Calculated results with some random noise added

* tetragonal strontium titanium oxide, V(Sr)-Mg(Ti): approximate HSE06 (remark: sensitive to the host's soft mode; the perfect host can distort, which the reference lacks; the host may rearrange around Mg_Ti–v_Sr(0); the host may rearrange around Mg_Ti(0); the host may rearrange around v_Sr(0)) association energy for Fermi level at the host's own trapped hole's level (energy released on pairing) 0.78 eV